Approximate values from a learned model

When the a-Si0.8Mg0.2O1.63N0.18/4H-SiC heterojunction is calculated with ML-r2SCAN with hybrid band edges (remark: a learned potential made the glass; this method failed a lab check), the electron barrier height is 2.5 eV.

When the a-Hf0.8B0.2O1.9/Si heterojunction is calculated with ML-r2SCAN with hybrid band edges (remark: a learned potential made the glass; this method failed a lab check), the electron barrier height is 1.7 eV.